Properties predicted by machine learning for materials that may not exist (not simulated directly):

Task: estimate the ML-DD-RSH-CAM result for a bromine-on-oxygen antisite defect in Bi3O4Br (Cmcm) (remark: further charges may be stable).
Answer: (0/+1) charge transition level above the VBM 3.60 eV

Task: estimate the ML-r2SCAN+rVV10 with HSE06 band edges result for Co on Be's site in Mg2Be3Te2Se3 (R3m) (remark: further charges may be stable).
Answer: (0/+1) charge transition level above the VBM 0.01 eV

Task: estimate the ML-r2SCAN with HSE06 band edges result for a hydrogen vacancy defect in cesium hydride (CsH) (Fm-3m) (remark: further charges may be stable).
Answer: (0/+1) charge transition level above the VBM 2.30 eV

Q: What does ML-r2SCAN with HSE06 band edges give for manganese at the magnesium position in huntite (CaMg3(CO3)4) (remark: further charges may be stable)?
A: The (0/+1) charge transition level above the VBM is 2.19 eV.

Task: estimate the ML-r2SCAN with HSE06 band edges result for a copper-on-germanium antisite defect in Cu2Ge2O5 (C2/m) (remark: further charges may be stable).
Answer: (0/+1) charge transition level above the VBM 0.21 eV

Task: estimate the ML-r2SCAN with HSE06 band edges result for F on O's site in Mg3ZnO4 (P4/mmm) (remark: further charges may be stable).
Answer: (0/+1) charge transition level above the VBM 4.45 eV

Q: What does ML-HSE06 give for fluorine at the selenium position in 2H ε-gallium selenide (remark: further charges may be stable)?
A: The (0/+1) charge transition level above the VBM is 0.77 eV.

Task: estimate the ML-r2SCAN with HSE06 band edges result for gadolinium at the zinc position in Zn2SeS (P3m1) (remark: further charges may be stable; 4f levels left out).
Answer: (0/+1) charge transition level above the VBM 2.64 eV

Q: What does ML-HSE06 give for S on F's site in AuOF (R-3) (remark: further charges may be stable)?
A: The (0/+1) charge transition level above the VBM is 1.12 eV.

Task: estimate the ML-HSE06 result for a native antimony interstitial in Ga2SbP (I-42d) (remark: further charges may be stable).
Answer: (0/+1) charge transition level above the VBM 0.62 eV

Q: What does ML-HSE06 give for a copper vacancy defect in BaTaCu2As3 (C2) (remark: further charges may be stable)?
A: The (0/+1) charge transition level above the VBM is 0.08 eV.

Task: estimate the ML-r2SCAN+rVV10 with HSE06 band edges result for terbium at the calcium position in Ca2ZnSb2 (Ibam) (remark: further charges may be stable; 4f levels left out).
Answer: (0/+1) charge transition level above the VBM 0.51 eV

Task: estimate the ML-DD-RSH-CAM result for Sb vacancy in Be8Si7SnSb7P9 (I-4) (remark: further charges may be stable).
Answer: (0/+1) charge transition level above the VBM 0.46 eV

Q: What does ML-DD-RSH-CAM give for fluorine at the rubidium position in rubidium trisulfide (Rb2S3) (Cmc2_1) (remark: further charges may be stable)?
A: The (0/+1) charge transition level above the VBM is 0.85 eV.

Task: estimate the ML-DD-RSH-CAM result for Sb on Si's site in ZnSiP2 (I-42d) (remark: further charges may be stable).
Answer: (0/+1) charge transition level above the VBM 1.78 eV

Q: What does ML-r2SCAN with HSE06 band edges give for gadolinium at the barium position in Ba2InSbO6 (Fm-3m) (remark: further charges may be stable; 4f levels left out)?
A: The (0/+1) charge transition level above the VBM is 2.59 eV.

Task: estimate the ML-r2SCAN with HSE06 band edges result for N on O's site in Ba3MgTa2O9 (P-3m1) (remark: further charges may be stable).
Answer: (0/+1) charge transition level above the VBM 1.37 eV

Task: estimate the ML-HSE06 result for O vacancy in TiZrO4 (P21) (remark: further charges may be stable).
Answer: (0/+1) charge transition level above the VBM 3.91 eV

Q: What does ML-r2SCAN with HSE06 band edges give for a native lithium interstitial in lithium tantalate (LiTaO3) (R-3) (remark: further charges may be stable)?
A: The (0/+1) charge transition level above the VBM is 4.93 eV.

Task: estimate the ML-HSE06 result for phosphorus at the nitrogen position in C24H20I8N2 (P-1) (remark: further charges may be stable).
Answer: (0/+1) charge transition level above the VBM 0.17 eV

Task: estimate the ML-r2SCAN with HSE06 band edges result for lanthanum at the strontium position in SrNiF6 (R-3m) (remark: further charges may be stable).
Answer: (0/+1) charge transition level above the VBM 2.39 eV

Task: estimate the ML-HSE06 result for a hydrogen vacancy defect in SrMoO4·H2O (P-1) (remark: further charges may be stable).
Answer: (0/+1) charge transition level above the VBM 1.94 eV

Task: estimate the ML-DD-RSH-CAM result for a native strontium interstitial in Sr4Ce3PuN8 (R-3m) (remark: further charges may be stable).
Answer: (0/+1) charge transition level above the VBM 1.77 eV

Q: What does ML-DD-RSH-CAM give for bromine at the oxygen position in Bi3O2S3 (I4/mmm) (remark: further charges may be stable)?
A: The (0/+1) charge transition level above the VBM is 0.88 eV.

Q: What does ML-r2SCAN with HSE06 band edges give for chlorine at the sulfur position in platinum(II) sulfide (PtS) (P4_2/m) (remark: further charges may be stable)?
A: The (0/+1) charge transition level above the VBM is 1.20 eV.

Q: What does ML-HSE06 give for Te on Ge's site in BaGeTeO6 (P-6c2) (remark: further charges may be stable)?
A: The (0/+1) charge transition level above the VBM is 3.09 eV.

Q: What does ML-r2SCAN with HSE06 band edges give for fluorine at the oxygen position in barium gadolinium niobate (Ba2GdNbO6) (I4/m) (remark: further charges may be stable)?
A: The (0/+1) charge transition level above the VBM is 4.11 eV.

Task: estimate the ML-r2SCAN with HSE06 band edges result for zirconium at the terbium position in Tb3CuSiSe7 (P6_3) (remark: further charges may be stable; 4f levels left out).
Answer: (0/+1) charge transition level above the VBM 1.65 eV

Q: What does ML-HSE06 give for tellurium at the bismuth position in CaMg2Bi2 (P2/m) (remark: further charges may be stable)?
A: The (0/+1) charge transition level above the VBM is 0.94 eV.

Q: What does ML-r2SCAN+rVV10 with HSE06 band edges give for Ni on Mg's site in MgIn2SnSb4 (I-42m) (remark: further charges may be stable)?
A: The (0/+1) charge transition level above the VBM is 0.01 eV.

Task: estimate the ML-HSE06 result for interstitial H in AgGaO2 (R-3m) (remark: further charges may be stable).
Answer: (0/+1) charge transition level above the VBM 2.01 eV

Task: estimate the ML-HSE06 result for Si on V's site in HfV2O7 (Pa-3) (remark: further charges may be stable).
Answer: (0/+1) charge transition level above the VBM 0.34 eV